# Neural-network predictions for materials that may not exist (not first-principles results)

Crystal & Theory & Remark & Result \\
\hline
interface of PbZrO$_3$ with Sr$_x$Pb$_{1-x}$ZrO$_3$ (x = 0.5), pseudomorphic on PbHfO$_3$(001) & an ML model of a dielectric-dependent hybrid+SOC & this method failed a lab check & valence-band offset (PbZrO$_3$ minus Sr$_{0.5}$Pb$_{0.5}$ZrO$_3$) -0.02 eV \\
KNbO3/AgTa0.5Nb0.5O3 on BiAl0.25Sc0.75O3(001) & an ML model of a dielectric-dependent hybrid+SOC & this method failed a lab check & valence-band offset (KNbO$_3$ minus AgTa$_{0.5}$Nb$_{0.5}$O$_3$) -0.65 eV \\
interface of β-(Al$_x$Ga$_{1-x}$)$_2$O$_3$ (x = 0.75) with β-(In$_x$Ga$_{1-x}$)$_2$O$_3$ (x = 0.125), pseudomorphic on β-Sc$_2$O$_3$(010) & an ML model of a dielectric-dependent hybrid+SOC & this method failed a lab check & valence-band offset (β-Al$_{1.5}$Ga$_{0.5}$O$_3$ minus β-In$_{0.25}$Ga$_{1.75}$O$_3$) -0.14 eV \\
Ba0.5Sr0.5TiO3/Na0.5Ag0.5TaO3 on Ba0.5Ca0.5Ti0.25Hf0.75O3(001) & an ML model of a dielectric-dependent hybrid+SOC & this method failed a lab check & valence-band offset (Ba$_{0.5}$Sr$_{0.5}$TiO$_3$ minus Na$_{0.5}$Ag$_{0.5}$TaO$_3$) -0.01 eV \\
interface of PbHf$_x$Ge$_{1-x}$O$_3$ (x = 0.5) with SrSn$_x$Ti$_{1-x}$O$_3$ (x = 0.5), pseudomorphic on LaScO$_3$(001) & an ML model of a dielectric-dependent hybrid+SOC & this method failed a lab check & valence-band offset (PbHf$_{0.5}$Ge$_{0.5}$O$_3$ minus SrSn$_{0.5}$Ti$_{0.5}$O$_3$) 0.98 eV \\
interface of β-Ga$_2$O$_3$ with β-(Al$_x$Ga$_{1-x}$)$_2$O$_3$ (x = 0.125), pseudomorphic on β-Al$_{1.25}$In$_{0.5}$Ga$_{0.25}$O$_3$(010) & an ML model of a dielectric-dependent hybrid+SOC & this method failed a lab check & valence-band offset (β-Ga$_2$O$_3$ minus β-Al$_{0.25}$Ga$_{1.75}$O$_3$) -0.04 eV \\
interface of β-Al$_{0.75}$In$_{0.5}$Ga$_{0.75}$O$_3$ with β-AlGaO$_3$, pseudomorphic on β-Al$_{0.75}$Ga$_{1.25}$O$_3$(001) & an ML model of a dielectric-dependent hybrid+SOC & this method failed a lab check & valence-band offset (β-Al$_{0.75}$In$_{0.5}$Ga$_{0.75}$O$_3$ minus β-AlGaO$_3$) 0.34 eV \\
β-Al1.5Ga0.5O3/β-Al1.25Ga0.75O3 on β-In0.25Ga1.75O3(010) & an ML model of a dielectric-dependent hybrid+SOC & this method failed a lab check & valence-band offset (β-Al$_{1.5}$Ga$_{0.5}$O$_3$ minus β-Al$_{1.25}$Ga$_{0.75}$O$_3$) -0.06 eV \\
interface of β-AlGaO$_3$ with β-Al$_x$In$_{1-x}$GaO$_3$ (x = 0.75), pseudomorphic on β-Al$_{0.5}$Ga$_{1.5}$O$_3$(010) & an ML model of a dielectric-dependent hybrid+SOC & this method failed a lab check & valence-band offset (β-AlGaO$_3$ minus β-Al$_{0.75}$In$_{0.25}$GaO$_3$) -0.04 eV \\
interface of SrZr$_x$Hf$_{1-x}$O$_3$ (x = 0.25) with Ca$_x$Pb$_{1-x}$SnO$_3$ (x = 0.5), pseudomorphic on SrTiO$_3$(001) & an ML model of a dielectric-dependent hybrid+SOC & this method failed a lab check & valence-band offset (SrZr$_{0.25}$Hf$_{0.75}$O$_3$ minus Ca$_{0.5}$Pb$_{0.5}$SnO$_3$) -1.24 eV \\
interface of SrHfO$_3$ with LaScO$_3$, pseudomorphic on PbHf$_{0.5}$Sn$_{0.5}$O$_3$(001) & an ML model of a dielectric-dependent hybrid+SOC & this method failed a lab check & valence-band offset (SrHfO$_3$ minus LaScO$_3$) -0.52 eV \\
interface of LaScO$_3$ with BaTiO$_3$, pseudomorphic on Ca$_{0.5}$Pb$_{0.5}$ZrO$_3$(001) & an ML model of a dielectric-dependent hybrid+SOC & this method failed a lab check & valence-band offset (LaScO$_3$ minus BaTiO$_3$) -0.35 eV \\
interface of KTaO$_3$ with Sr$_x$Ca$_{1-x}$ZrO$_3$ (x = 0.5), pseudomorphic on KTaO$_3$(001) & an ML model of a dielectric-dependent hybrid+SOC & this method failed a lab check & valence-band offset (KTaO$_3$ minus Sr$_{0.5}$Ca$_{0.5}$ZrO$_3$) 0.27 eV \\
interface of BaTiO$_3$ with LaScO$_3$, pseudomorphic on Ba$_{0.5}$Pb$_{0.5}$Zr$_{0.5}$Ti$_{0.5}$O$_3$(001) & an ML model of a dielectric-dependent hybrid+SOC & this method failed a lab check & valence-band offset (BaTiO$_3$ minus LaScO$_3$) 0.37 eV \\
interface of SrGeO$_3$ with PbSnO$_3$, pseudomorphic on SrZrO$_3$(001) & an ML model of a dielectric-dependent hybrid+SOC & this method failed a lab check & valence-band offset (SrGeO$_3$ minus PbSnO$_3$) -0.18 eV \\
interface of BaSnO$_3$ with AgNbO$_3$, pseudomorphic on LaLu$_{0.75}$Y$_{0.25}$O$_3$(001) & an ML model of a dielectric-dependent hybrid+SOC & this method failed a lab check & valence-band offset (BaSnO$_3$ minus AgNbO$_3$) -0.99 eV \\